Machine-learning estimates, not calculations

zinc-blende gallium monophosphide, Ga-vacancy-assisted migration of Ga-site Lu, -3 charge state / estimated r2SCAN meta-GGA / migration barrier: 2.29 eV
rutile germanium(IV) oxide, Ge-vacancy-assisted migration of Ge-site Cu, -6 charge state / surrogate r2SCAN meta-GGA / migration barrier: 2.25 eV